Estimated by a model fitted to DFT

Task: estimate the ML-r2SCAN+rVV10 result for t-HfO₂(100) on cubic bismuth orthosilicate (110).
Answer: separation work 1.4 J/m2

Q: What does ML-r2SCAN+rVV10 give for Fd-3m ZnAl2O4(100) on I-42d ZnSnP2(100)?
A: The separation work is 1.6 J/m2.

Q: What does ML-r2SCAN+rVV10 give for β-Ta₂N(10-10) on fcc copper(111)?
A: The separation work is 3.3 J/m2.

Q: What does ML-r2SCAN+rVV10 give for orthorhombic CsS(011) on yellow thallium iodide (010)?
A: The separation work is 0.2 J/m2.

Task: estimate the ML-r2SCAN+rVV10 result for cubic titanium carbide (100) on monoclinic magnesium tungstate (010) (remark: this method failed a lab check: work of separation).
Answer: separation work 0.6 J/m2

Task: estimate the ML-r2SCAN+rVV10 result for the sodium(110)/tantalum nitride (10−11) (ε-TaN structure) interface (remark: this method has passed no lab check, and failed one on pairs that react).
Answer: ideal work of separation (W_sep) 1.4 J/m2

Q: What does ML-r2SCAN+rVV10 give for hexagonal zinc(0001) on trigonal lanthanum oxyselenide (01-11) (remark: this method failed a lab check: work of separation)?
A: The separation work is 0.6 J/m2.

Task: estimate the ML-r2SCAN+rVV10 result for cubic zirconium dodecaboride (100) on cubic indium arsenide (100) (remark: this method failed a lab check: work of separation).
Answer: separation work 1.6 J/m2

Q: What does ML-r2SCAN+rVV10 give for I4/mmm In(101) on R-3m Ca2AsI(0001) (remark: this method failed a lab check: work of separation)?
A: The separation work is 0.2 J/m2.

Task: estimate the ML-r2SCAN+rVV10 result for tetragonal Ti₃Ge(101) on orthorhombic Pd₂B(101).
Answer: separation work 3.6 J/m2

Q: What does ML-r2SCAN+rVV10 give for orthorhombic Ta₅B₆(010) on orthorhombic zirconium digermanide (021)?
A: The separation work is 3.2 J/m2.

Q: What does ML-r2SCAN+rVV10 give for α-Al(110) on tetragonal germanium dioxide (110) (remark: this method failed a lab check: work of separation)?
A: The separation work is 1.7 J/m2.

Q: What does ML-r2SCAN+rVV10 give for cubic aluminum antimonide (110) on rhombohedral Sr₃P₂O₈(01-12)?
A: The separation work is 0.5 J/m2.

Q: What does ML-r2SCAN+rVV10 give for tetragonal barium tungstate (001) on rhombohedral sodium lutetium sulfide (10-14)?
A: The separation work is 0.9 J/m2.

Task: estimate the ML-r2SCAN+rVV10 result for P63mc ZnS(0001)A on R-3m RbNdO2(0001).
Answer: separation work 0.4 J/m2

Q: What does ML-r2SCAN+rVV10 give for rhombohedral Ti₅Al₂C₃(0001) on face-centered cubic silver(111)?
A: The separation work is 3.3 J/m2.

Q: What does ML-r2SCAN+rVV10 give for tetragonal V₃B₂(100) on cubic SnF₃(110) (remark: this method failed a lab check: work of separation)?
A: The separation work is 2.7 J/m2.

Q: What does ML-r2SCAN+rVV10 give for I4/mmm NbPd3(112) on Cmc21 Mg2PN3(100) (remark: this method failed a lab check: work of separation)?
A: The separation work is 2 J/m2.

Q: What does ML-r2SCAN+rVV10 give for ReO3-type uranium trioxide (100) on cubic TiPtGe(110)?
A: The separation work is 2.2 J/m2.

Q: What does ML-r2SCAN+rVV10 give for tetragonal TiGa₃(101) on t-HfO₂(100) (remark: this method failed a lab check: work of separation)?
A: The separation work is 1.4 J/m2.

Task: estimate the ML-r2SCAN+rVV10 result for defect chalcopyrite zinc indium telluride (001) on tetragonal rubidium azide (001).
Answer: separation work 0.4 J/m2

Q: What does ML-r2SCAN+rVV10 give for orthorhombic Zr₂Se(010) on rhombohedral bismuth triiodide (0001) (remark: this method failed a lab check: work of separation)?
A: The separation work is 1.3 J/m2.

Task: estimate the ML-r2SCAN+rVV10 result for P4/mmm CuAu(110) on F-43m GaN(110) (remark: this method failed a lab check: work of separation).
Answer: separation work 1.8 J/m2

Task: estimate the ML-r2SCAN+rVV10 result for delafossite PtCoO₂(01-12) on cubic vanadium dihydride (110).
Answer: separation work 2.9 J/m2